Rough figures, taken from calculations and perturbed at random

Formula; Symmetry; System; Method; Remark; Result
anatase (TiO2); -; Y on Ti's site next to Y on Ti's site; approximate HSE06; "the host may rearrange around Y_Ti–Y_Ti(+2); the host may rearrange around Y_Ti(+1)"; reaction energy gain for Y_Ti(+1) + Y_Ti(+1) → Y_Ti–Y_Ti(+2) -0.29 eV
zircon-type HfSiO4; -; one B atom in place of a host Si atom immediately neighbouring the O monovacancy; approximate HSE06; -; binding energy when E_F lies at the valence band's top 1.38 eV
InGaZnO4; P2/m; H at an interstitial site and an extra O atom between lattice sites on neighbouring sites, an ordered alloy; approximate HSE06; -; neutral complex dissociation energy 0.58 eV
wurtzite GaN; -; nearest-neighbour configuration of B at a site normally held by Ga and Mn on the Ga sublattice; approximate HSE06; -; binding energy (Fermi level at the conduction band's bottom) 0.6 eV
baddeleyite (ZrO2); -; Cl_O substitutional defect and a single Ta atom replacing Zr side by side; approximate HSE06; -; binding energy (positive if they attract) (Cl_O(0) + Ta_Zr(0) → Cl_O–Ta_Zr(0)) 0.9 eV
zinc-blende GaAs; F-43m; nearest-neighbor pair of In on the Ga site and Cu on the Ga site; approximate HSE06; -; charge-neutral pair binding energy 0.3 eV
bulk hexagonal BN; -; +1 state of P(i), unpaired electrons: 2; approximate r2SCAN; -; rate-limiting migration barrier (within the (0 0 1) plane) 0.25 eV
wurtzite AlN; P63mc; Li substituting for Al paired with H at an interstitial site at nearest-neighbour distance; approximate HSE06; -; ε(+1/0) − E_V 0.76 eV
β-Si3N4; -; Mg on the Si site beside C replacing a N atom; approximate HSE06; C_N–Mg_Si can rearrange into a lower defect; binding energy of the neutral pair 1.75 eV
zinc-blende AlAs; -; C_As-O_As complex; approximate HSE06; -; binding energy with the Fermi level at mid-gap 0.59 eV
zinc-blende InP; -; Zn on the In sublattice in the first coordination shell of Zn occupying one In site; approximate HSE06; the host may rearrange around Zn_In–Zn_In(0); 0/-2 ionization level above the VBM -0.09 eV
silicon; -; nearest-neighbour pair of the C-on-Si substitution and N substituting for Si; approximate HSE06; -; binding energy (positive if they attract) (C_Si(0) + N_Si(-1) → C_Si–N_Si(-1)) 1.18 eV
SnO2; -; F atom at an interstitial site in the -1 charge state, rutile; approximate HSE06; -; migration enthalpy (along [0 0 1]) 0.11 eV
zircon, ZrSiO4; -; interstitially diffusing Ga [+1]; approximate r2SCAN; -; long-range migration barrier (along [0 0 1]) 0.16 eV
4H-SiC; -; single B atom replacing Si next to substitutional S on the C site; approximate HSE06; -; binding energy (positive if they attract) (between neutral defects) 4.17 eV
Ge; -; +1 state of Ti in interstitial configuration, diamond-cubic, unpaired electrons: 3; approximate HSE06; -; hopping barrier for long-range diffusion (in all three dimensions) 1.62 eV
quartz-type GeO2; -; 1NN complex of Y occupying one Ge site with F substituting for O; approximate HSE06; Y_Ge can rearrange into a lower defect; energy gain upon F_O(+1) + Y_Ge(-1) → F_O–Y_Ge(0) 2.54 eV
SiGe; F-43m; B interstitial carrying total charge -1, ordered zinc-blende; approximate HSE06; -; energy barrier for diffusion (excluding formation) (in all three dimensions) 0.69 eV
diamond; -; Al_C-Sn_C pair; approximate HSE06; -; binding energy (positive if they attract) (Al_C(+1) + Sn_C(0) → Al_C–Sn_C(+1)) 3.64 eV
La2O3; -; C_int with charge -2, hexagonal; approximate r2SCAN; -; migration barrier (within the (0 0 1) plane) 1.96 eV
orthorhombic Si2N2O; -; V_O vacancy next to a H_i interstitial; approximate HSE06; -; energy released by the reaction v_O(0) + H_i(-1) → v_O–H_i(-1) 0.88 eV
LaAlO3; -; S on the O site paired with a O vacancy in the +2 charge state, rhombohedral; approximate HSE06; -; migration barrier (in all three dimensions) 1.14 eV
α-quartz SiO2; -; complex of As on the Si site and F on the O site; approximate HSE06; -; binding energy (positive if they attract) (As_Si(+1) + F_O(+1) → As_Si–F_O(+2)) -1.31 eV
Hf0.5Zr0.5O2 in hafnia's polar orthorhombic form, with Hf and Zr in alternate (001) planes; -; vacant O site beside an O vacancy; approximate HSE06; -; (0/-2) level measured from the valence band maximum 5.32 eV
monoclinic HfO2; -; S on O's site next to W on Hf's site; approximate HSE06; "S_O–W_Hf(+8) may not be converged; the host may rearrange around S_O–W_Hf(+8); the host may rearrange around S_O(+6); S_O(+6) may not be converged; a level of S_O–W_Hf may be missing"; binding energy (positive if they attract) (S_O(+6) + W_Hf(+2) → S_O–W_Hf(+8)) -2.11 eV
corundum (Al2O3); -; F on O's site next to interstitial O; approximate HSE06; F_O–O_i(-1) has rearranged away from the named sites; binding energy when E_F lies at mid-gap 3.23 eV
bulk 2H-WS2; -; interstitial Br atom in the -1 charge state; approximate r2SCAN; r2SCAN's barrier changed by -0.40 eV from the smaller supercell to the larger, so it may not be converged in the cell's size; migration enthalpy (within the (0 0 1) plane) 1.09 eV
β-Ga2O3; C2/m; Mg atom occupying a Ga site paired with a Ga vacancy; approximate HSE06; "Mg_Ga–v_Ga(0) can rearrange into a lower defect; Mg_Ga–v_Ga can rearrange into a lower defect; v_Ga can rearrange into a lower defect"; charge-neutral pair binding energy 0.69 eV
CaF2; Fm-3m; Zn_Ca bound to a nearest-neighbour Ca vacancy [-2], fluorite-type; approximate HSE06; -; migration barrier (in all three dimensions) 1.94 eV
Au; Fm-3m; vacancy-mediated manganese diffusion, fcc, on Au's site, paired with a vacancy of Au; approximate r2SCAN; -; migration enthalpy (in all three dimensions) 0.39 eV